Values estimated by a neural network:

Crystal, Symmetry, Theory, Electron effective mass m_e* along the c direction [mₑ]
Sc2As3WO12, Cmcm, ML-r2SCAN+U, 4
Sn2Pt2VSc, Pmn2_1, ML-DFT (r2SCAN), 1.3